Rough figures, taken from calculations and perturbed at random

With approximate HSE, we obtain for Be substituting for Si paired with Be substituting for Si in 4H-SiC (remark: Be_Si–Be_Si can rearrange into a lower defect) a binding energy E_b for Be(Si)^{-2} + Be(Si)^{-1} -> (Be(Si)–Be(Si))^{-3} (> 0 is attractive) of -0.52 eV.
With approximate HSE, we obtain for a missing O atom paired with Zr substituting for Sc in C-type Sc2O3 a transition level ε(+2/+1) measured from the VBM of 3.24 eV.
Calculations on F hopping between interstitial positions in rock-salt TaC with approximate r²SCAN yield a migration barrier in all three dimensions of 1.3 eV.
With approximate HSE, we obtain for F on O's site next to Lu on Hf's site in monoclinic HfO2 [P21/c] a binding energy E_b for F(O)^{+1} + Lu(Hf)^{0} -> (F(O)–Lu(Hf))^{+1} (> 0 is attractive) of 0.06 eV.